# Approximate values from a learned model for known or invented materials (not simulated directly)

Within ML-r2SCAN, CaLaMgTaO$_6$ (P-1) is found to have a valence-band hole effective mass of 4.2 m_0.
Within ML-r2SCAN+rVV10 with HSE06 band edges, double perovskite Ca$_3$WO$_6$(001)/rhombohedral RbTmO$_2$(10-11) (remark: 4f levels left out) is found to have a valence band lineup (film measured from the substrate) of -0.25 eV.
Within ML-r2SCAN+rVV10, non-crystalline HfAlYO$_x$N$_y$ (Hf:Al:Y = 42:36:22, O:N = 50:50) (remark: a learned potential made the glass) is found to have a per-atom formation energy of -2.55 eV atom⁻¹.
La4IrIn (F-43m) was studied in ML-r2SCAN, where its free-carrier plasma frequency equals 1.36 eV.
non-crystalline SiBZrO$_x$N$_y$ (Si:B:Zr = 64:21:15, O:N = 61:39) was studied in ML-r2SCAN with HSE06's shift (remark: a learned potential made the glass; this method failed a lab check), where its estimated Tauc gap equals 4.02 eV.
Within ML-r2SCAN, La6Ag5In (Cmmm) is found to have a modulus of rigidity of 17.2 GPa.
Within ML-r2SCAN, La3Al on amorphous ZrO2 (remark: a learned potential made the glass) is found to have a W$_{sep}$ (unrelaxed) of 3.66 J m⁻².
Sr$_4$BiO$_7$ (P2$_1$) (for T = 300 K) was studied in ML-r2SCAN+rVV10, where its k$_L$ (no isotope scattering) equals 1.61 W/m-K.
An O-on-Sb substitution ($\mathrm{O_{Sb}}$) in InSbS$_3$ (Pnma) (in the growth regime where the defect forms most readily) was studied in ML-r2SCAN+rVV10 with HSE06 band edges (remark: further charges may be stable), where its defect formation enthalpy with the Fermi energy at midgap equals 1.74 eV.
Within ML-r2SCAN, a (10-1)-oriented surface of NiCoSi$_2$ (P2$_1$) is found to have a WF of 4.89 eV.
Within ML-r2SCAN+U, Sr$_3$CaAl$_4$Cl$_5$F$_{15}$ (C2/c) (for T = 300 K) is found to have a k$_L$ (no isotope scattering) of 1.16 W/m-K.
Within ML-r2SCAN, the (001) facet of CdSrO₂ (Pnma, No. 62) (from the bulk band edges) is found to have an ionization potential (IP) of 5.76 eV.
Na$_6$Rb$_2$HfSnO$_8$ (P2$_1$) was studied in ML-r2SCAN, where its modulus of rigidity equals 22.3 GPa.
Within an ML model of a dielectric-dependent hybrid with spin–orbit coupling, the NaSbO$_3$–Sr$_{0.5}$Ca$_{0.5}$Sn$_{0.25}$Ti$_{0.75}$O$_3$ heterointerface on a (001) Ba$_{0.5}$Sr$_{0.5}$TiO$_3$ substrate (remark: this method failed a lab check) is found to have a valence band lineup (first layer measured from the second layer) of -0.66 eV.
the Al$_{0.6875}$Ga$_{0.3125}$Sb–InSb heterointerface on a (001) InAs substrate was studied in ML-HSE06 with spin–orbit coupling (remark: this method failed a lab check), where its conduction band lineup (second layer measured from the first layer) equals -0.60 eV.
Within ML-r2SCAN+rVV10 with HSE06 band edges, P63/mmc Zn(0001) on P-3m1 MgBe2N2(10-11) (remark: this method failed a lab check) is found to have an electron barrier height of 3.62 eV.
Within ML-r2SCAN+rVV10, Cs2Lu2As2S (I4/mmm) is found to have a formation energy per atom of -1.45 eV atom⁻¹.
Within ML-r2SCAN, Sc2In5Al (I4/mmm) is found to have a B$_0$ of 69 GPa.
Ti$_2$Ge$_3$SiF$_{18}$ (P-1) was studied in ML-HSE06, where its estimated bandgap energy equals 4.94 eV.
the GaP$_{0.25}$Sb$_{0.75}$–Al$_{0.875}$Ga$_{0.125}$As heterointerface on a (001) In$_{0.25}$Ga$_{0.75}$As substrate was studied in ML-HSE06 with spin–orbit coupling (remark: this method failed a lab check), where its valence band lineup (first layer measured from the second layer) equals 1.18 eV.
Within ML-r2SCAN, SiGe(100) with an Yb$_3$Si$_5$ overlayer is found to have an interfacial energy per unit area (γ$_{int}$) of 0.80 J m⁻².
Within ML-r2SCAN, K$_2$Be$_2$O$_3$ (P2$_1$/c) is found to have a high-frequency dielectric constant ε$_∞$ (r2SCAN) of 2.60.
Within ML-r2SCAN, In7GaSn4Se20 (I4/mmm) is found to have an isotope-pure κ$_{ph}$ at T = 300 K, averaged over directions (BTE, r2SCAN) of 0.95 W/m-K.
Within ML-r2SCAN, a neutral O vacancy ($\mathrm{V_{O}}$) in Ca$_2$NiScPO$_3$ (P4/nmm) (in the oxygen-rich limit) is found to have a formation energy of 6.03 eV.
the InAs–ZnSe$_{0.375}$Te$_{0.625}$ heterointerface on a (001) GaAs substrate was studied in ML-HSE06 with spin–orbit coupling (remark: this method failed a lab check), where its conduction band lineup (second layer measured from the first layer) equals 1.14 eV.
Within ML-r2SCAN, RbMgAlP$_2$ (P2/c) is found to have a static dielectric constant ε$_0$ of 10.7.
La vacancy hopping in La$_3$Ag$_2$Ga (P4/mmm) (path: the easiest) was studied in ML-r2SCAN on a learned potential's paths, where its diffusion energy barrier equals 0.52 eV.
Within ML-HSE06, Zn$_3$(VO$_4$)$_2$ (C2/c) is found to have an estimated bandgap energy of 4.45 eV.
Within ML-r2SCAN, Ho$_3$Ag$_3$Se$_2$S$_4$ (R3) is found to have a high-frequency dielectric constant ε$_∞$ (r2SCAN) of 7.13.
Within ML-r2SCAN, KSc$_3$Zr$_2$N$_6$ (P-3m1) is found to have an average electron effective mass of 0.52 m_0.
Within ML-r2SCAN, a (010)-oriented surface of MgNi$_2$Ga$_3$ (Cmcm) is found to have a WF of 4.19 eV.
Within ML-r2SCAN, amorphous Si61B28P11 oxide (remark: a learned potential made the glass) is found to have a static dielectric constant ε$_0$ of 3.78.